Neural-network predictions for possibly hypothetical materials

| compound | functional | interlayer distance at the interface [angstrom] |
|---|---|---|
| NbB(010) with a TiN(001) overlayer | ML-r2SCAN+rVV10 | 2.19 |
| Zr(0001) on OsB2(210) (ruthenium diboride structure) | ML-r2SCAN+rVV10 | 1.31 |
| N-terminated ε-TaN-type TaN(11$\bar{2}$1) with a Rh(111) overlayer | ML-r2SCAN+rVV10 | 1.51 |
| LaInO$_{3}$(100) with a Sb(0001) overlayer | ML-r2SCAN+rVV10 | 2.15 |
| CaO(110) with a TiN(001) overlayer | ML-r2SCAN+rVV10 | 2.24 |
| corundum-type Ga$_{2}$O$_{3}$(01$\bar{1}$2) with a Cu(111) overlayer | ML-r2SCAN+rVV10 | 1.94 |
| NbC(110) with a Pt(111) overlayer | ML-r2SCAN+rVV10 | 2.03 |
| WSi$_{2}$(101) with a TiN(001) overlayer | ML-r2SCAN+rVV10 | 2.02 |
| W-terminated W$_{2}$B(001) with a Rh(001) overlayer | ML-r2SCAN+rVV10 | 2.06 |
| Sr-terminated SrHfO$_{3}$(101) with a Ca(111) overlayer | ML-r2SCAN+rVV10 | 2.61 |
| Pt$_{2}$Si(100) with a Bi(0001) overlayer | ML-r2SCAN+rVV10 | 2.34 |
| YVO$_{4}$(110) with a Pd(001) overlayer | ML-r2SCAN+rVV10 | 1.80 |
| Fe(110) on HfO2(210) (polar orthorhombic hafnia structure) | ML-r2SCAN+rVV10 | 1.60 |
| BeO(10$\bar{1}$0) with a TiAl(101) overlayer | ML-r2SCAN+rVV10 | 2.20 |
| Sn-terminated Ti$_{2}$SnC(0001) with a Ru(0001) overlayer | ML-r2SCAN+rVV10 | 2.31 |
| corundum-type Ga$_{2}$O$_{3}$(01$\bar{1}$2) with a Tl(0001) overlayer | ML-r2SCAN+rVV10 | 2.35 |
| W(110) on TiSi2(010) (C49 structure) | ML-r2SCAN+rVV10 | 1.93 |
| Zr-terminated ZrB$_{2}$(0001) with a Rh(001) overlayer | ML-r2SCAN+rVV10 | 2.24 |
| Mo-terminated MoB$_{2}$(0001) with a K(110) overlayer | ML-r2SCAN+rVV10 | 3.13 |
| Si-terminated Mo$_{3}$Si(110) with a Rh(111) overlayer | ML-r2SCAN+rVV10 | 1.64 |
| SnO$_{2}$(110) with a V(110) overlayer | ML-r2SCAN+rVV10 | 1.14 |
| ThO$_{2}$(110) with a Mo(110) overlayer | ML-r2SCAN+rVV10 | 2.21 |
| Ti-terminated TiB$_{2}$(0001) with a Bi(0001) overlayer | ML-r2SCAN+rVV10 | 2.40 |
| Cu(111) on Ti-ended Ti5Si3(10−11) (Mn5Si3 structure) | ML-r2SCAN+rVV10 | 1.56 |